Estimates for ideal, clean interfaces

With surrogate r2SCAN+rVV10, we obtain for hexagonal SrAg₅(0001) with a hexagonal Ta₂AlC(0001) overlayer a work of separation of 3.2 J/m². Calculations on orthorhombic YScO₃(100) with a hexagonal LiPd(101̄0) overlayer with surrogate r2SCAN+rVV10 (remark: this method failed a lab check: work of separation) yield a work of separation of 1.6 J/m². Calculations on tetragonal AuI(001) with a tetragonal WSi₂(001) overlayer with surrogate r2SCAN+rVV10 (remark: this method failed a lab check: work of separation) yield a work of separation of 0.5 J/m². Calculations on P42/n Zr3Si(100) on Pm-3m NdCd(100) with surrogate r2SCAN+rVV10 yield a work of separation of 2.8 J/m². Calculations on cubic ErMg(111) with a tetragonal Sn(110) overlayer with surrogate r2SCAN+rVV10 yield a work of separation of 2.6 J/m². With surrogate r2SCAN+rVV10, we obtain for hexagonal Sc₅Ge₃(0001) with a hexagonal Ti₂InN(0001) overlayer a work of separation of 3.6 J/m². Calculations on P63/mmc WSe2(0001) on Pm-3m RbGeI3(110) with surrogate r2SCAN+rVV10 yield a work of separation of 0.2 J/m². Calculations on Ag(001)/Si-terminated caesium chloride-structured RuSi(111) with surrogate r2SCAN+rVV10 (remark: this method has passed no lab check, and failed one on pairs that react) yield a work of separation of 2.3 J/m². Calculations on hexagonal Pd₂Si(0001) with a rhombohedral Y₂C(0001) overlayer with surrogate r2SCAN+rVV10 yield a work of separation of 3.6 J/m². Calculations on P63/mcm Ti5Si3(0001) on Fm-3m CaF2(111) with surrogate r2SCAN+rVV10 (remark: this method failed a lab check: work of separation) yield a work of separation of 0.8 J/m². Calculations on Fm-3m ScSe(100) on P63/mmc La(0001) with surrogate r2SCAN+rVV10 yield a work of separation of 1.4 J/m². With surrogate r2SCAN+rVV10, we obtain for orthorhombic V₂C(111) with a cubic VTc(110) overlayer a work of separation of 4.9 J/m². Calculations on orthorhombic Co₂Si(001) with a cubic Ag(100) overlayer with surrogate r2SCAN+rVV10 yield a work of separation of 2.4 J/m². Calculations on P-3m1 Sc2C(01-11) on I41/amd HfSiO4(101) with surrogate r2SCAN+rVV10 (remark: this method failed a lab check: work of separation) yield a work of separation of 2 J/m². With surrogate r2SCAN+rVV10, we obtain for TiSi₂(001) (Fddd) with a hexagonal Co(0001) overlayer a work of separation of 4.3 J/m². With surrogate r2SCAN+rVV10, we obtain for Pt(111) on B-ended MgB2(10−14) (aluminium diboride structure) (remark: this method has passed no lab check, and failed one on pairs that react) a work of separation of 3.9 J/m². With surrogate r2SCAN+rVV10, we obtain for cubic SrZrO₃(100) with a cubic TbTe(100) overlayer (remark: this method failed a lab check: work of separation) a work of separation of 1.2 J/m². Calculations on monoclinic MoO₂(010) with a cubic SmRh(111) overlayer with surrogate r2SCAN+rVV10 yield a work of separation of 2.6 J/m². Calculations on tetragonal AgAlSe₂(101) with a cubic CoAl(111) overlayer with surrogate r2SCAN+rVV10 (remark: this method failed a lab check: work of separation) yield a work of separation of 2.1 J/m². Calculations on cubic ScNi₂(100) with a cubic YZn(110) overlayer with surrogate r2SCAN+rVV10 yield a work of separation of 3 J/m². With surrogate r2SCAN+rVV10, we obtain for orthorhombic Bi₂Al₄O₉(010) with a cubic ScS(100) overlayer (remark: this method failed a lab check: work of separation) a work of separation of 0.5 J/m². With surrogate r2SCAN+rVV10, we obtain for cubic Sc₃InN(111) with a hexagonal Co(101̄0) overlayer a work of separation of 3.8 J/m². Calculations on tetragonal WB(112) with a cubic CoAl(100) overlayer with surrogate r2SCAN+rVV10 yield a work of separation of 5.6 J/m². With surrogate r2SCAN+rVV10, we obtain for Fm-3m CoSi2(110) on Pm-3m LaCd(100) a work of separation of 3.1 J/m². With surrogate r2SCAN+rVV10, we obtain for orthorhombic ZrGeTe₄(010) with a monoclinic Ir₄Si₅(001) overlayer (remark: this method failed a lab check: work of separation) a work of separation of 0.6 J/m². With surrogate r2SCAN+rVV10, we obtain for P4/mmm NbIr(100) on P21/c Ba2Bi2O5(10-1) (remark: this method failed a lab check: work of separation) a work of separation of 2.4 J/m². Calculations on tetragonal AgAlSe₂(101) with a tetragonal CuAu(101) overlayer with surrogate r2SCAN+rVV10 (remark: this method failed a lab check: work of separation) yield a work of separation of 1.2 J/m². Calculations on Rh(001) on PtCoO2(11−20) (delafossite structure) with surrogate r2SCAN+rVV10 (remark: this method has passed no lab check, and failed one on pairs that react) yield a work of separation of 3 J/m². With surrogate r2SCAN+rVV10, we obtain for tetragonal Ni₂B(101) with a hexagonal ScTe(101̄0) overlayer a work of separation of 1.6 J/m². With surrogate r2SCAN+rVV10, we obtain for tetragonal V₈N(110) with a cubic ScB₁₂(110) overlayer a work of separation of 5.7 J/m². With surrogate r2SCAN+rVV10, we obtain for Fd-3m LiZn(100) on Fm-3m NaF(100) (remark: this method failed a lab check: work of separation) a work of separation of 0.4 J/m². With surrogate r2SCAN+rVV10, we obtain for trigonal Se(101̄0) with a cubic Pd₃Sn(111) overlayer (remark: this method failed a lab check: work of separation) a work of separation of 1.2 J/m².